Estimated by a model fitted to DFT

3C-silicon carbide, Cl–Y defect pair (Cl_C–Y_Si); ML-predicted HSE; Eb (positive = bound) for EF at the CBM: 1.43 eV
β-gallium oxide (C2/m, no. 12), Cd–H defect pair (Cd_Ga–H_i); estimated HSE; Eb (positive = bound) for Cd_Ga^-1 + H_i^+1 ⇌ (Cd_Ga-H_i)^0: 0.69 eV
diamond-cubic germanium (Fd-3m, no. 227), Cl–Ga defect pair (Cl_Ge–Ga_Ge); ML-HSE; Eb (positive = bound) for Cl_Ge^+3 + Ga_Ge^-1 ⇌ (Cl_Ge-Ga_Ge)^+2: 1.39 eV
rocksalt zirconium nitride (Fm-3m, no. 225), Zr-vacancy-assisted migration of Zr-site Cd; ML-estimated r²SCAN; migration barrier: 3.3 eV
2H-molybdenum disulfide (P6_3/mmc, no. 194), Si–N defect pair (Si_Mo–N_i); estimated HSE; Eb (positive = bound) for EF at the CBM: 0.57 eV
baddeleyite-type hafnium oxide, N–Ni defect pair (N_i–Ni_i); surrogate HSE; Eb (positive = bound) for N_i^+1 + Ni_i^+1 ⇌ (N_i-Ni_i)^+2: 0.4 eV
ordered Hf0.5Zr0.5O2 (Pc, no. 7), Ga–O defect pair (Ga_Hf–O_i), an ordered alloy; surrogate HSE; Eb (positive = bound) for neutral defects: 0.85 eV
zincblende gallium arsenide (F-43m, no. 216), Hf–Mo defect pair (Hf_Ga–Mo_Ga); ML-HSE; Eb (positive = bound) for neutral defects: 0.62 eV